Estimates for ideal, clean interfaces

Within ML-r²SCAN+rVV10, Pnma Sr3GeO(100) on Fm-3m HoN(100) is found to have a work of separation of 0.8 J/m². P63/mmc Be(0001) on Fm-3m Fe3Si(100) was studied in ML-r²SCAN+rVV10, where its work of separation equals 4 J/m². Within ML-r²SCAN+rVV10, Ni3P(100) on BaS(100) (remark: this method failed a lab check: work of separation) is found to have a work of separation of 1.4 J/m². NbIr(101) on As(0001) was studied in ML-r²SCAN+rVV10, where its work of separation equals 2.1 J/m². Within ML-r²SCAN+rVV10, Nd(0001) on Hf2Ge(112) is found to have a work of separation of 2.6 J/m². OsB2(210) covered by Na(110) was studied in ML-r²SCAN+rVV10 (remark: this method has passed no lab check, and failed one on pairs that react), where its work of separation equals 1.8 J/m². Within ML-r²SCAN+rVV10, Fm-3m NbN(100) on Im-3 IrAs3(100) (remark: this method failed a lab check: work of separation) is found to have a work of separation of 1.4 J/m². Pd(110) on Sr2NI(11-20) was studied in ML-r²SCAN+rVV10 (remark: this method failed a lab check: work of separation), where its work of separation equals 1.9 J/m². P4/mmm FeNi(100) on F-43m ZnSe(110) was studied in ML-r²SCAN+rVV10 (remark: this method failed a lab check: work of separation), where its work of separation equals 1.3 J/m². Ir(110) on Co2FeSi(111) was studied in ML-r²SCAN+rVV10, where its work of separation equals 5.5 J/m². Ta3N5(001) on Y3TaO7(100) was studied in ML-r²SCAN+rVV10, where its work of separation equals 1.8 J/m². CoAl(110) on Fe4N(100) was studied in ML-r²SCAN+rVV10, where its work of separation equals 4.8 J/m². R-3m LaCuO2(01-12) on Fm-3m ZrO2(111) was studied in ML-r²SCAN+rVV10, where its work of separation equals 0.9 J/m². Within ML-r²SCAN+rVV10, Cmcm CaAg(001) on Pm-3n Mo3Ga(110) is found to have a work of separation of 2.4 J/m². Ni(111) on TiSi-ended Ti5Si3(0001) (Mn5Si3 structure) was studied in ML-r²SCAN+rVV10 (remark: this method has passed no lab check, and failed one on pairs that react), where its work of separation equals 4.3 J/m². Within ML-r²SCAN+rVV10, BaSiO3(001) on BeSiN2(100) is found to have a work of separation of 2.5 J/m². YCu5(10-10) on HfN(100) was studied in ML-r²SCAN+rVV10, where its work of separation equals 2.6 J/m². Within ML-r²SCAN+rVV10, Hf5Al3N(10-10) on Pt2Si(112) is found to have a work of separation of 3.9 J/m². fcc Co(100) on Y2Si2O7(010) was studied in ML-r²SCAN+rVV10 (remark: this method failed a lab check: work of separation), where its work of separation equals 0.7 J/m². Sc3InN(110) on Mg3Nb6O11(11-20) was studied in ML-r²SCAN+rVV10 (remark: this method failed a lab check: work of separation), where its work of separation equals 2.8 J/m². P63/mmc Ta3AlC2(0001) on Fm-3m TiN(100) was studied in ML-r²SCAN+rVV10, where its work of separation equals 2.9 J/m². Within ML-r²SCAN+rVV10, V(110) on ReO3(110) (rhenium trioxide structure) (remark: this method has passed no lab check, and failed one on pairs that react) is found to have a work of separation of 3.8 J/m². Within ML-r²SCAN+rVV10, Sb2Te3(0001) on ZnTe(110) is found to have a work of separation of 0.2 J/m². Within ML-r²SCAN+rVV10, Pd3B(110) on CoPt(001) is found to have a work of separation of 3.9 J/m².